Estimates for ideal, clean interfaces

According to ML-estimated r2SCAN+rVV10, trigonal Ti$_2$O (01-11)/orthorhombic PdGe (011) has a work of separation of 2.55 J/m².

At the ML-estimated r2SCAN+rVV10 level, rhombohedral Ba$_2$BiSbO$_6$ (11-20)/orthorhombic SrN$_6$ (011) shows a work of separation of 0.56 J/m².

According to ML-estimated r2SCAN+rVV10, Im-3m Cr(100) on P63/mcm Ti5Si3(10-10) has a work of separation of 3.54 J/m².

At the ML-estimated r2SCAN+rVV10 level, cubic BaZrO$_3$ (100)/tetragonal SrS$_2$ (001) shows a work of separation of 0.61 J/m².